Estimated by a model fitted to DFT

P63/mmc Mg(0001) on R-3m GaGeTe(0001) / ML-estimated r2SCAN+rVV10 (remark: this method failed a lab check: work of separation) / work of separation 0.3 J/m²
rhombohedral CaCO3 (0001)/rhombohedral RbLaS2 (0001) / ML-estimated r2SCAN+rVV10 / work of separation 0.3 J/m²
trigonal SrZn2As2 (0001)/tetragonal BaMoO4 (101) / ML-estimated r2SCAN+rVV10 / work of separation 0.6 J/m²
rhombohedral NaNO3 (10-14)/α-CdP2 (100) / ML-estimated r2SCAN+rVV10 / work of separation 0.4 J/m²
cubic V3Si (111)/hexagonal Pm (0001) / ML-estimated r2SCAN+rVV10 / work of separation 3.3 J/m²
hexagonal NiAs (10-11)/cubic HoTl (100) / ML-estimated r2SCAN+rVV10 / work of separation 3.5 J/m²
hexagonal TaSi2 (0001)/cubic AcH2 (110) / ML-estimated r2SCAN+rVV10 / work of separation 1.9 J/m²
paraelectric BaAl2O4 (0001)/hexagonal BeO (0001)B / ML-estimated r2SCAN+rVV10 / work of separation 2.4 J/m²
cubic Ta3Al2C (110)/cubic Rb2O (110) / ML-estimated r2SCAN+rVV10 (remark: this method failed a lab check: work of separation) / work of separation 2 J/m²
monoclinic CuAl (001)/D03 Fe3Al (100) / ML-estimated r2SCAN+rVV10 / work of separation 3.8 J/m²
orthorhombic PtGe (011)/wurtzite-derived Mg2PN3 (100) / ML-estimated r2SCAN+rVV10 (remark: this method failed a lab check: work of separation) / work of separation 1.3 J/m²
cubic PbTe (110)/trigonal SnSe2 (0001) / ML-estimated r2SCAN+rVV10 / work of separation 0.4 J/m²
rutile RuO2 (100)/cubic YPt3 (100) / ML-estimated r2SCAN+rVV10 / work of separation 2.6 J/m²
cubic Rb2S (110)/zinc-blende ZnTe (110) / ML-estimated r2SCAN+rVV10 / work of separation 0.5 J/m²
R-3m Ti5Al2C3(0001) on I4/mmm NbGa3(001) / ML-estimated r2SCAN+rVV10 / work of separation 4.1 J/m²
rock-salt TbAs (100)/α-Pt2Si (101) / ML-estimated r2SCAN+rVV10 / work of separation 1.8 J/m²
δ-Ni2Si (100)/cubic Fe (110) / ML-estimated r2SCAN+rVV10 / work of separation 4.2 J/m²
L12 VIr3 (110)/tetragonal CoPt (100) / ML-estimated r2SCAN+rVV10 / work of separation 6.5 J/m²
P6/mmm YGa2(0001) on Cmcm HfGe2(001) / ML-estimated r2SCAN+rVV10 / work of separation 2.4 J/m²
orthorhombic W2C (101)/orthorhombic BaH2 (001) / ML-estimated r2SCAN+rVV10 (remark: this method failed a lab check: work of separation) / work of separation 2.2 J/m²
P63/mcm Hf5Si3(10-10) on F-43m CdTe(110) / ML-estimated r2SCAN+rVV10 (remark: this method failed a lab check: work of separation) / work of separation 1.8 J/m²
rutile IrO2 (110)/tetragonal SrGa4 (112) / ML-estimated r2SCAN+rVV10 / work of separation 3 J/m²
pyrite-type PdAs2 (110)/cubic SnF3 (110) / ML-estimated r2SCAN+rVV10 (remark: this method failed a lab check: work of separation) / work of separation 0.5 J/m²
cubic ZrN (100)/tetragonal Ga2AsP (100) [zincblende (110)] / ML-estimated r2SCAN+rVV10 (remark: this method failed a lab check: work of separation) / work of separation 1.2 J/m²
Zn(0001) on HfO2(110) (polar orthorhombic hafnia structure) / ML-estimated r2SCAN+rVV10 (remark: this method failed a lab check: a work of adhesion's change between two substrates) / work of separation 1 J/m²
cubic RuS2 (100)/orthorhombic CoAsS (100) / ML-estimated r2SCAN+rVV10 / work of separation 2 J/m²
cubic CoAl (110)/CdSb-type ZnAs (001) / ML-estimated r2SCAN+rVV10 (remark: this method failed a lab check: work of separation) / work of separation 1.9 J/m²
pyrite-type PdAs2 (100)/orthorhombic LaRh (010) / ML-estimated r2SCAN+rVV10 / work of separation 2.1 J/m²
orthorhombic PtSi (100)/bcc Na (100) / ML-estimated r2SCAN+rVV10 / work of separation 1.7 J/m²
I4/mmm In(110) on Pbcn AlTaO4(010) / ML-estimated r2SCAN+rVV10 (remark: this method failed a lab check: work of separation) / work of separation 0.5 J/m²
cubic NiAl (110)/cubic HfO2 (110) / ML-estimated r2SCAN+rVV10 (remark: this method failed a lab check: work of separation) / work of separation 1.5 J/m²
I4/mmm WSi2(001) on Fm-3m ScB12(100) / ML-estimated r2SCAN+rVV10 / work of separation 3.3 J/m²